hexagonal YCu5(10-10)/trigonal magnesium antimonide (0001) interface / ML-r2SCAN+rVV10 (remark: this method failed a lab check) / work of separation per unit area 1.76 J m⁻²
film of AlTa on a-HfSiO4 / ML-r2SCAN (remark: a learned potential made the glass; this method failed a lab check) / Φm,eff 4.00 eV
tetragonal KMnSb [P4/nmm, no. 129], Mn_{i} center, at the chemical potential limit most favorable to the defect / ML-r2SCAN+rVV10 with HSE06 band edges (remark: further charges may be stable) / formation energy for EF in the middle of the band gap 1.96 eV
orthorhombic CaSc2V2Ge10C [Amm2, no. 38] / ML-r2SCAN, quasi-harmonic to first order / r2SCAN-calculated average linear thermal expansivity at room temperature 11.8 ×10⁻⁶ K⁻¹